Calculated results with some random noise added

wurtzite GaN, substitutional C impurity at the Ga site complexed with a substitutional C impurity at the Ga site / approximate HSE / complex binding energy for C_Ga^+1 + C_Ga^+1 + 2 e⁻ → (C_Ga-C_Ga)^0 (positive if bound): 2.34 eV
monoclinic HfO4Zr in Pc, substitutional La impurity at the Zr site complexed with a substitutional Si impurity at the Hf site, ordered arrangement of the alloy atoms / approximate HSE (remark: the host may rearrange around La_Zr–Si_Hf(+1)) / ε(+1/0) − E_v: 1.26 eV
θ-Al2O3, substitutional N impurity at the O site complexed with a vacant O site / approximate HSE / complex binding energy for n-type limit, E_F = E_c (positive if bound): 0.61 eV
monoclinic HfO2 in P21/c, substitutional Al impurity at the Hf site complexed with a substitutional N impurity at the O site / approximate HSE (remark: the host may rearrange around N_O(+3)) / complex binding energy for Al_Hf^-1 + N_O^+3 → (Al_Hf-N_O)^+2 (positive if bound): 2.81 eV
4H-CSi, substitutional Ga impurity at the Si site complexed with the H interstitial / approximate HSE / complex binding energy for E_F = E_v + E_g/2 (positive if bound): 1.65 eV
hexagonal La2O3 in P-3m1, Fe_i diffusion, charge state +1, unpaired electrons: 3 / approximate HSE / migration barrier in the (0 0 1) plane: 0.46 eV
alpha-quartz O2Si, substitutional C impurity at the O site complexed with a vacant O site / approximate HSE (remark: the host may rearrange around C_O–v_O(+4); C_O–v_O(+4) may not be converged) / complex binding energy for C_O^+2 + Va_O^+2 → (C_O-Va_O)^+4 (positive if bound): -1.99 eV